B$_{3}$Mo$_{5}$H$_{2}$N$_{9}$F$_{6}$(0 0 1) slab in #15, from the bulk band edges by ML-HSE06 -> ionization energy 6.1 eV
Ti$_{14}$Mn$_{3}$MoO$_{35}$(0 0 1) slab in #14, from the bulk band edges by ML-r²SCAN -> ionization energy 5.8 eV
Na$_{2}$AgAs(0 1 0) slab in #63, from the bulk band edges by ML-r²SCAN -> ionization energy 3.2 eV
Cs$_{3}$KMn$_{3}$AuBr$_{12}$(0 1 0) slab in #2, from the bulk band edges by ML-r2SCAN+U -> ionization energy 5.9 eV
SrZnO$_{2}$(0 0 1) slab in #62, from the bulk band edges by ML-HSE06 -> ionization energy 6.5 eV
BaSiF6 in R-3m, (01-12) surface, from the bulk band edges by ML-HSE06 -> ionization energy 10.2 eV
SiTe$_{2}$(1 0 0) slab in #72, from the bulk band edges by ML-HSE06 -> ionization energy 5.4 eV
Zn$_{4}$MnSe$_{5}$(0 1 0) slab in #8, from the bulk band edges by ML-r2SCAN+rVV10 -> ionization energy 5.9 eV